# Approximate values from a learned model for real and hypothetical materials (not first-principles results)

We ran ML-r2SCAN meta-GGA on KSbS2O8 in P1 and found that its effective mass of electrons is 3.4 m_e.

We ran ML-HSE06 hybrid DFT on TiZr8Mg2N9 in P-3m1 and found that its estimated energy band gap is 0.00 eV.

When Sc2BiO5 in C2/c is calculated with ML-r2SCAN meta-GGA, the effective mass of electrons is 1.33 m_e.

We ran ML-r2SCAN meta-GGA on Al8Rh4Y in I4/mmm and found that its bulk resistivity at room temperature is 22.2 micro-ohm cm.

When Hg2CsCl5 in P21/m is calculated with ML-r2SCAN meta-GGA, the high-frequency dielectric constant is 3.37.

When Nb2BSe in P63/mmc is calculated with ML-r²SCAN, from the Fermi surface, the average plasma frequency ωp is 4.63 eV.

We ran ML-HSE06 hybrid DFT on La at the Ba position (La_Ba) in Ba2MgB2O6 in R-3m (remark: further charges may be stable) and found that its transition level ε(0/-) measured from the VBM is 5.75 eV.

When β-Al0.5In0.25Ga1.25O3/β-Al0.75In0.25GaO3 on β-Al0.5In0.25Ga1.25O3(010) is calculated with an ML model of a dielectric-dependent hybrid+SOC (remark: this method failed a lab check), the VBO (first layer relative to the second layer) is 0.08 eV.

We ran ML-r²SCAN+rVV10 on the (001) face of Zn2CdMgSe4 in I-42m and found that its surface energy per unit area is 0.63 J m-2.

When SnIn2CdSb4 in C2/m is calculated with ML-r²SCAN+rVV10 (remark: without LO-TO splitting), the top zone-centre optical mode is 180 cm⁻¹.

We ran ML-r2SCAN meta-GGA on the TiIr3/c-BN(110) metal-semiconductor junction and found that its interfacial energy σ is 3.64 J m-2.

When the (100) face of C5H6O7U in P21 is calculated with ML-r²SCAN+rVV10, the ionization energy is 7.29 eV.